fcc Ag(111)/cubic RbCl(100) interface, lattice match 2 by ML-r2SCAN+rVV10 (remark: this method failed a lab check) -> ideal work of separation 0.34 J/m²
Zr3PdGa3 (C2/m) by ML-r2SCAN -> Drude plasma energy ħΩ_p 2.57 eV